Rough figures, taken from calculations and perturbed at random

silicon-I, Sb$_\text{Si}$–Te$_\text{Si}$ by approximate HSE06 -> binding energy E$_{b}$ for Sb$_\text{Si}^{1+}$ + Te$_\text{Si}^{0}$ + e⁻ -> (Sb$_\text{Si}$-Te$_\text{Si}$)$^{0}$ (energy released on pairing) 0.58 eV